Machine-learning estimates, not calculations

hafnon (HfSiO4), As on O's site next to Ge on Hf's site by ML-predicted HSE06 -> Fermi-level-dependent binding energy at the conduction band's bottom 0.15 eV
bixbyite Y2O3, nearest-neighbour configuration of substitutional N on the O site and the Mn_i defect by ML-estimated HSE06 -> fixed-charge binding energy (q = 0) 1.02 eV
θ-Al2O3, F-on-O substitution directly beside Mo occupying one Al site by ML-estimated HSE06 (remark: shallow levels aren't counted) -> +2/+1 charge-state transition energy above the VBM 2.95 eV
wurtzite ZnO (P63mc), N on O's site next to interstitial Mn by surrogate HSE06 (remark: shallow levels aren't counted) -> transition level above valence band (+3/+2) 0.68 eV
sinoite (Si2N2O), complex of nitrogen in place of one oxygen atom and an extra, interstitial iron atom by surrogate HSE06 -> binding energy for all-neutral constituents 2.89 eV
SiGe, ordered as zinc blende (the real alloy is random), interstitial Fe atom with charge +2 by ML-estimated r2SCAN -> kinetic barrier to long-range diffusion 0.66 eV
HfO2, Pd_int, q = +2, monoclinic by ML-predicted HSE06 -> diffusion barrier 3.74 eV
wurtzite GaN, Ba on the Ga site paired with C substituting for N by surrogate HSE06 -> complex binding energy with E_F at mid-gap -0.14 eV
AlN (P63mc), Hf migration by the interstitial mechanism, wurtzite, charge +2 by ML-predicted r2SCAN -> migration barrier 2.01 eV
SiC (P63mc), iron hopping via vacancies, 4H, on Si's site, paired with a vacancy of Si, charge -1 by ML-predicted HSE06 -> migration barrier 3.91 eV
fluorite CaF2, nearest-neighbor pair of a Cu interstitial and interstitial Be by ML-HSE06 -> binding energy (positive if they attract) (Be_i(+2) + Cu_i(+2) → Be_i–Cu_i(+4)) -1.27 eV
BN (F-43m), Nb_B substitutional defect with substitutional S on the N site as its nearest neighbour by estimated HSE06 -> binding energy in the neutral charge state 1.98 eV
cubic Sc2O3 (Ia-3), nearest-neighbour configuration of substitutional Si on the O site and the K-on-Sc substitution by ML-HSE06 -> defect-pair binding energy for K_Sc(-2) + Si_O(+4) → K_Sc–Si_O(+2) 3.69 eV
α-quartz GeO2 (P3121), Hf on Ge's site next to Sc on Ge's site by surrogate HSE06 -> complex binding energy for total charge 0 0.41 eV
Au, N_Au-V_Au pair, fcc by ML-r2SCAN -> migration barrier 0.58 eV
α-quartz SiO2, Nb occupying one Si site as a nearest neighbour of one Al atom in place of a host Si atom by surrogate HSE06 -> complex binding energy, Al_Si(-1) + Nb_Si(-1) → Al_Si–Nb_Si(-2) -0.83 eV
litharge-type SnO, complex of a Ge atom occupying a Sn site and an extra, interstitial Sn atom by ML-HSE06 -> binding energy (positive if they attract) (between neutral defects) 0.39 eV
m-ZrO2, Ba replacing a Zr atom paired with P replacing a Zr atom by surrogate HSE06 (remark: shallow levels aren't counted) -> depth of the +2/+1 level below the CBM 4.71 eV
Ge, O atom at an interstitial site [-2], diamond-cubic by estimated r2SCAN -> migration barrier 1.27 eV
diamond cubic Si (Fd-3m), nearest-neighbor pair of a Na interstitial and an As atom occupying a Si site by ML-estimated HSE06 (remark: shallow levels aren't counted) -> thermodynamic charge transition level (+2/0) from the valence band 0.87 eV
C (Fd-3m), interstitial As atom [-1], diamond-cubic by ML-estimated HSE06 -> migration enthalpy 5.17 eV
rhombohedral LaAlO3, Si_O-Zr_La complex by ML-HSE06 (remark: shallow levels aren't counted) -> charge transition level (+7/+5) below the conduction band minimum 3.52 eV
zinc-blende ZnTe, diffusing Sn interstitials carrying total charge +2 by ML-estimated HSE06 -> rate-limiting migration barrier 1.02 eV
monoclinic Ga2O3, Ga at an O site next to an extra, interstitial F atom by ML-estimated HSE06 -> binding energy (positive if they attract) (between neutral defects) 3.15 eV
2H-MoS2 (P63/mmc), substitutional N on the S sublattice paired with a F interstitial by surrogate HSE06 -> binding energy (positive if they attract) (N_S(0) + F_i(-1) → N_S–F_i(-1)) 0.29 eV
AlAs (F-43m), vacancy-assisted Br on As sites (with V_As) with charge +3, zinc-blende by ML-estimated r2SCAN -> migration energy 2.44 eV
Hf0.5Zr0.5O2 in hafnia's polar orthorhombic form, with Hf and Zr in alternate (001) planes, Y at a Zr site paired with an O interstitial by ML-HSE06 -> binding energy (attraction positive) for Y_Zr(-1) + O_i(0) → Y_Zr–O_i(-1) 0.27 eV
β-Si3N4, interstitial Si in the first coordination shell of Ge at a site normally held by Si by ML-predicted HSE06 -> binding energy (positive if they attract) (Ge_Si(-2) + Si_i(-2) → Ge_Si–Si_i(-4)) -0.57 eV
zinc-blende BAs, I_As-Cl_i pair by ML-estimated HSE06 -> association energy for I_As(+2) + Cl_i(-1) → I_As–Cl_i(+1) 1.37 eV
anatase TiO2, nearest-neighbour pair of Sn on the Ti sublattice and an interstitial Mn atom by ML-predicted HSE06 (remark: shallow levels aren't counted) -> transition level above valence band (+4/+3) 1.69 eV